Interstitial Cd in RaCdTe2 (P3m1) was studied in ML-r2SCAN+rVV10 with HSE06 band edges (remark: further charges may be stable), where its charge-state transition level (0/+) referenced to the VBM equals 1.23 eV.
a-SiO<sub>2</sub>/(Bi,Li)O<sub>x</sub>/a-HfO<sub>2</sub> (Bi:Li = 75:25 in the interlayer) was studied in ML-r²SCAN (remark: a learned potential made the glass; this method failed a lab check; the HfO2 is largely crystalline), where its threshold voltage shift equals -0.865 V.
Within ML-r2SCAN on a learned potential's paths, Al vacancy diffusion in MgAlBO<sub>4</sub> (P1) (ion charge: 1, path: the easiest) is found to have an E<sub>m</sub> of 1.62 eV.
Ba<sub>2</sub>AgF<sub>7</sub> (C2/c) was studied in ML-r²SCAN, where its static dielectric constant κ equals 9.8.
Within ML-r2SCAN+rVV10, RbVS2 (C2/c) (remark: without LO-TO splitting) is found to have a highest optical phonon frequency at Γ of 447 cm⁻¹.
Within ML-r2SCAN+rVV10 with HSE06 band edges, an Al(111) contact on SrTiO<sub>3</sub>(100) (remark: this method failed a lab check) is found to have an electron injection barrier of 0.24 eV.
Within ML-HSE06, Ag2ScRuO5 (P2/c) is found to have an estimated bandgap of 1.91 eV.
Within ML-r2SCAN+rVV10, BaF<sub>2</sub>(111) on top of MgO(100) (remark: this method failed a lab check) is found to have a separation work of 0.47 J m⁻².
LaRb<sub>2</sub>O<sub>4</sub> (P2<sub>1</sub>2<sub>1</sub>2<sub>1</sub>) (temp. 300 K) was studied in ML-r²SCAN, where its κ<sub>L</sub> (isotopically pure) equals 1.02 W/mK.
Within ML-HSE06, an O vacancy defect (VO) in Sr<sub>6</sub>YRh(LaO<sub>3</sub>)<sub>6</sub> (R-3) (remark: further charges may be stable) is found to have a charge-state transition level (0/+) referenced to the VBM of 2.69 eV.
Within ML-r²SCAN, LaInOSe<sub>2</sub> (P4/nmm) is found to have a shear modulus G of 24.9 GPa.
Ag<sub>3</sub>CuOs<sub>2</sub>O<sub>9</sub> (P-3m1) was studied in ML-HSE06, where its estimated bandgap equals 0.00 eV.
Within ML-HSE06, LiYGaPN<sub>4</sub> (I-4) is found to have an estimated bandgap of 4.61 eV.
Within ML-r²SCAN, the (100) surface of CdAl4O7 (C2/c) is found to have a surface energy per unit area of 1.27 J m⁻².
Cs<sub>4</sub>PbSnGe<sub>2</sub> (P-1) was studied in ML-r²SCAN, where its static dielectric constant κ equals 12.7.
Sr<sub>2</sub>Cd<sub>3</sub>Hg<sub>3</sub>Se<sub>4</sub>S<sub>4</sub> (P-1) was studied in ML-DD-r2SCANH with spin-orbit coupling, where its estimated bandgap equals 2.09 eV.
Ir<sub>3</sub>Ge (Pm-3m) was studied in ML-r²SCAN, where its mean linear CTE at 300 K equals 9.1 10⁻⁶/K.
Within ML-r²SCAN, the (211) surface of Sc4GeTe3 (Pm-3m) is found to have an E<sub>vac</sub> − E<sub>F</sub> of 3.37 eV.
BaSrCoF<sub>6</sub> (Aea2) was studied in ML-HSE06, where its ε<sub>∞</sub> equals 2.25.
the interface of SiGe (Ge content 28.125%) with SiGe (Ge content 71.875%) (substrate: Si<sub>0.5</sub>Ge<sub>0.5</sub>(001)) was studied in ML-HSE06 + SOC (remark: this method failed a lab check), where its valence band lineup (first layer measured from the second layer) equals -0.36 eV.
the interface of Hg<sub>0.125</sub>Zn<sub>0.875</sub>S<sub>0.6875</sub>Te<sub>0.3125</sub> with InAlP (In content 37.5%) (substrate: In<sub>0.1875</sub>Al<sub>0.8125</sub>As(110)) was studied in ML-HSE06 + SOC (remark: this method failed a lab check), where its valence band lineup (first layer measured from the second layer) equals 0.14 eV.
Within ML-HSE06 + SOC, the interface of In<sub>0.1875</sub>Al<sub>0.125</sub>Ga<sub>0.6875</sub>As with InAlP (In content 62.5%) (substrate: GaAs<sub>0.6875</sub>Sb<sub>0.3125</sub>(001)) (remark: this method failed a lab check) is found to have a valence band lineup (first layer measured from the second layer) of 0.57 eV.
Within ML-r2SCAN+rVV10, the 1L-h-BN/RuAl(110) interface is found to have a W<sub>ad</sub> (unrelaxed) of 0.40 J m⁻².
Within ML-r²SCAN, Hf<sub>3</sub>Be on an amorphous ZrO<sub>2</sub> substrate (remark: a learned potential made the glass) is found to have a W<sub>sep</sub> (unrelaxed) of 4.40 J m⁻².
Within an ML model of the study of a defect (r2SCAN, against HSE06's band edges), H in an interstitial position (H<sub>i</sub>) in Ga<sub>2</sub>Al<sub>4</sub>O<sub>9</sub> (P-3c1) (remark: further charges may be stable) is found to have an E<sub>f</sub>(defect) at E<sub>F</sub> = (E<sub>V</sub> + E<sub>C</sub>)/2 for the most favorable chemical potentials of 1.50 eV.
A Ti vacancy defect (VTi) in Rb<sub>2</sub>HgTiS<sub>4</sub> (Fddd) (in the growth environment that most promotes this defect) was studied in ML-r2SCAN+rVV10 with HSE06 band edges (remark: further charges may be stable), where its formation energy (E<sub>F</sub> = E<sub>g</sub>/2) equals 1.48 eV.
amorphous Si<sub>0.49</sub>Zr<sub>0.28</sub>Al<sub>0.23</sub>O<sub>x</sub>N<sub>y</sub> (N/(N+O) = 0.38) was studied in ML-r²SCAN (remark: a learned potential made the glass), where its dielectric constant κ (static) equals 11.6.
praseodymium indate (P6<sub>3</sub>cm) (temp. 300 K) was studied in ML-r²SCAN, where its κ<sub>L</sub> (isotopically pure) equals 11.5 W/mK.
Within ML-r²SCAN, the (101) surface of V2Ir (I4/mmm) is found to have an E<sub>vac</sub> − E<sub>F</sub> of 3.83 eV.
Within ML-r2SCAN with HSE06 band edges, Hf<sub>3</sub>Ge<sub>2</sub> in contact with β-Ga<sub>2</sub>O<sub>3</sub>(001) (remark: this method failed a lab check) is found to have an electron injection barrier of -0.06 eV.
Within ML-HSE06 with spin-orbit coupling, La3Ti2Bi4Te6Au7 (P2/m) is found to have an estimated bandgap of 0.00 eV.
Mg<sub>4</sub>Al<sub>2</sub>VAg<sub>2</sub>Te<sub>9</sub> (P6<sub>3</sub>/mmc) was studied in ML-r²SCAN, where its mean linear CTE at 300 K equals 10.4 10⁻⁶/K.